Estimates, from a fitted model

Table. ML-estimated band gap [electron volts].
In6W0.4S0.6O12 3.67
Bi0.67Se0.2S1.8 1.08
Nd2MgN2O9 3.97
TaCu3Te3S 1.63
InP0.69Sb0.31 0.80
GaAs0.28N0.72 1.53
CaLa4Zr4O15 5.18
Sb0.8P0.2SBr 2.21
Tl4HgCl6 3.16
Sr2.71La0.29Sn0.48Bi2.52Se8 0.75
Cr2GeO4 2.33
C2/m MgS4Ta2 1.01
HfS5 1.53
Ba2ScPO6 5.08
barium tetrathiophosphate 3.44
SrHf0.48Ti0.52O3 3.45